Estimated by a model fitted to DFT

ML-predicted HSE06 gives a Ga_Si-Hf_Si pair in beta-Si3N4 (remark: shallow levels aren't counted) a (-3/-2) level relative to the valence band maximum of 5.38 eV. ML-HSE06 gives a F_O-Na_i pair in argutite (GeO2) a binding energy of the complex (F_O (q = +1) + Na_i (q = +1) + 2 e⁻ → (F_O-Na_i) (q = 0), isolated defects minus complex) of -0.08 eV. surrogate r2SCAN predicts that Br migration by the vacancy mechanism in SnO2 (P42/mnm) (rutile, on O's site, paired with a vacancy of O, charge +1) has a migration barrier of 3.01 eV. estimated HSE06 predicts that a Sr_Zn-Co_i pair in zincite (ZnO) (remark: shallow levels aren't counted) has a (+2/+3) level relative to the valence band maximum of 0.19 eV. ML-estimated HSE06 predicts that a K_i-O_i pair in α-quartz SiO2 (P3221) has a binding energy of the complex (K_i (q = +1) + O_i (q = 0) → (K_i-O_i) (q = +1), isolated defects minus complex) of 0.35 eV. ML-estimated HSE06 gives a P_Ga-Sn_Ga pair in β-Ga2O3 (C2/m) a binding energy of the complex (n-type limit, E_F = E_c, isolated defects minus complex) of 0.24 eV. estimated HSE06 predicts that a C_Ga-Ga_i pair in alpha-GaN has a binding energy of the complex (C_Ga (q = +1) + Ga_i (q = +1) → (C_Ga-Ga_i) (q = +2), isolated defects minus complex) of 3.26 eV. ML-predicted HSE06 predicts that a Na_Zr-Y_Zr pair in HfZrO4 (Pc) (long-range-ordered alloy) (remark: shallow levels aren't counted) has a (-4/-2) level relative to the valence band maximum of 1.82 eV. estimated HSE06 gives a N_O-V_Hf pair in monoclinic HfO2 a binding energy of the complex (N_O (q = -1) + V_Hf (q = -2) → (N_O-V_Hf) (q = -3), isolated defects minus complex) of 1.37 eV. ML-HSE06 gives N on Al's site next to interstitial N in wurtzite AlN (P63mc) a binding energy of the complex (N_Al (q = +1) + N_i (q = +1) → (N_Al-N_i) (q = +2), isolated defects minus complex) of 2.3 eV. ML-predicted HSE06 gives a C_B-Cd_B pair in h-BN a binding energy of the complex (neutral pair from neutral constituents, isolated defects minus complex) of 3.75 eV. ML-predicted HSE06 gives a Na_Mo-Y_Mo pair in 2H-MoS2 (remark: shallow levels aren't counted) a (-2/-1) level relative to the valence band maximum of 0.38 eV.